| Formula | Method | Remark | φBn [eV] |
|---|---|---|---|
| 1L-ZrSe3 in contact with ruthenium(0001) | ML-r2SCAN+rVV10 with HSE06 band edges | this method failed a lab check | 0.18 |
| 1L-ZrS2 in contact with PtTe | ML-r2SCAN+rVV10 with HSE06 band edges | this method failed a lab check | 0.29 |
| 1L-WSSe (S side down) in contact with cobalt(0001) | ML-r2SCAN+rVV10 with HSE06 band edges | this method failed a lab check | 0.58 |
| 1L-ZrS3 in contact with tungsten(110) | ML-r2SCAN+rVV10 with HSE06 band edges | this method failed a lab check | -0.04 |
| 1L-WS2 in contact with molybdenum(111) | ML-r2SCAN+rVV10 with HSE06 band edges | this method failed a lab check | 0.67 |
| 1L-PdSe2 in contact with CuZn(110) | ML-r2SCAN+rVV10 with HSE06 band edges | this method failed a lab check | 0.94 |
| 1L-BiOCl in contact with nickel monoaluminide (110) | ML-r2SCAN+rVV10 with HSE06 band edges | this method failed a lab check | -0.01 |
| 1L-PdSe2 in contact with palladium(111) | ML-r2SCAN+rVV10 with HSE06 band edges | this method failed a lab check | 1.03 |
| monolayer SnO on IrO2(110) | ML-r2SCAN+rVV10 with HSE06 band edges | this method failed a lab check | 2.24 |
| 1L-InSe in contact with nickel monoaluminide (110) | ML-r2SCAN+rVV10 with HSE06 band edges | this method failed a lab check | 0.49 |
| 1L-WSi2N4 in contact with titanium nitride (100) | ML-r2SCAN+rVV10 with HSE06 band edges | this method failed a lab check | 0.08 |
| 1L-MoSSe (Se side down) in contact with Ti3C2Cl2 | ML-r2SCAN+rVV10 with HSE06 band edges | this method failed a lab check | 1.00 |
| monolayer WSSe (S side down) on Au(100) | ML-r2SCAN+rVV10 with HSE06 band edges | this method failed a lab check | 0.66 |
| 1L-SnO in contact with tantalum(111) | ML-r2SCAN+rVV10 with HSE06 band edges | this method failed a lab check | 1.83 |
| 1L-Bi2Te3 in contact with tantalum(100) | ML-r2SCAN+rVV10 with HSE06 band edges | this method failed a lab check | -0.54 |
| monolayer phosphorene on Co(0001) | ML-r2SCAN+rVV10 with HSE06 band edges | this method failed a lab check | 0.57 |